## BaCo2O3 (Fdd2, orthorhombic)
ML-r²SCAN+U+rVV10 results
G: 28.0 GPa

## V3Pt on 6H-SiC(0001)
ML-r²SCAN with HSE06 band edges results
remark: this method failed a lab check
Schottky barrier to the conduction band: 0.82 eV

## AsInS2Zn2 (Cc, monoclinic)
ML-r²SCAN+rVV10 results
compression modulus: 70 GPa

## C16H10ClN3O2Fe (P21/m, monoclinic)
ML-r²SCAN+rVV10 results
predicted band gap: 1.62 eV